{"formula": "HLuO₂", "sg": "No. 33", "xc": "ML-r²SCAN", "predicted direct gap E_g^dir [eV]": 5.04}
{"formula": "K₂P₂S₆", "sg": "No. 71", "xc": "ML-HSE", "predicted direct gap E_g^dir [eV]": 2.75}
{"formula": "SrTi₂MnO₆", "sg": "No. 11", "xc": "ML-r2SCAN+U", "predicted direct gap E_g^dir [eV]": 1.62}
{"formula": "CsYP2S7", "sg": "C2", "xc": "ML-HSE", "predicted direct gap E_g^dir [eV]": 3.39}
{"formula": "Rb₂SeS₄", "sg": "No. 21", "xc": "ML-r2SCAN+rVV10", "predicted direct gap E_g^dir [eV]": 1.74}
{"formula": "Ba₆Sc₂InAg₃O₁₂", "sg": "No. 2", "xc": "ML-r²SCAN", "predicted direct gap E_g^dir [eV]": 2.68}
{"formula": "NbGe2RhS2", "sg": "P21", "xc": "ML-r²SCAN", "predicted direct gap E_g^dir [eV]": 0.69}
{"formula": "V₇(TeO₄)₆", "sg": "No. 2", "xc": "ML-r2SCAN+U", "predicted direct gap E_g^dir [eV]": 0.73}
{"formula": "BeCaCuH₅", "sg": "No. 40", "xc": "ML-HSE", "predicted direct gap E_g^dir [eV]": 3.13}
{"formula": "Ge₄Mo₇WO₃₂", "sg": "No. 35", "xc": "ML-HSE", "predicted direct gap E_g^dir [eV]": 3.36}
{"formula": "AgMoO2(SbO4)", "sg": "P-1", "xc": "ML-HSE", "predicted direct gap E_g^dir [eV]": 2.83}
{"formula": "NpI₂", "sg": "No. 160", "xc": "ML-HSE06+D3", "predicted direct gap E_g^dir [eV]": 1.48}
{"formula": "SbP₉", "sg": "No. 14", "xc": "ML-HSE", "predicted direct gap E_g^dir [eV]": 1.75}
{"formula": "Cs₃Lu₂Mn₃TlF₁₂", "sg": "No. 8", "xc": "ML-HSE", "predicted direct gap E_g^dir [eV]": 4.00}
{"formula": "Li₃Ca₂US₆", "sg": "No. 12", "xc": "ML-HSE", "predicted direct gap E_g^dir [eV]": 2.93}
{"formula": "Na3Pu2TiS6", "sg": "C2/m", "xc": "ML-HSE06+D3", "predicted direct gap E_g^dir [eV]": 1.39}
{"formula": "Li4Cd5Zn16Se21Cl4", "sg": "I-4m2", "xc": "ML-HSE", "predicted direct gap E_g^dir [eV]": 2.41}
{"formula": "HfMo2O8", "sg": "Cm", "xc": "ML-HSE", "predicted direct gap E_g^dir [eV]": 4.51}
{"formula": "KCu₃Ni₂F₁₂", "sg": "No. 14", "xc": "ML-HSE", "predicted direct gap E_g^dir [eV]": 2.30}
{"formula": "Pr4BeCdRu2O12", "sg": "P21/c", "xc": "ML-HSE", "remark": "4f levels left out", "predicted direct gap E_g^dir [eV]": 1.72}
{"formula": "Ca₈Tl₃Sb₆Ir₃Au₅S₁₈", "sg": "No. 2", "xc": "ML-HSE", "predicted direct gap E_g^dir [eV]": 1.17}
{"formula": "Gd2MgIrO6", "sg": "P21/c", "xc": "ML-r²SCAN", "predicted direct gap E_g^dir [eV]": 0.22}
{"formula": "C₂H₆FCuSe", "sg": "No. 14", "xc": "ML-r2SCAN+rVV10", "predicted direct gap E_g^dir [eV]": 2.80}
{"formula": "CaSr₃Mn₄O₁₂", "sg": "No. 187", "xc": "ML-HSE", "predicted direct gap E_g^dir [eV]": 3.26}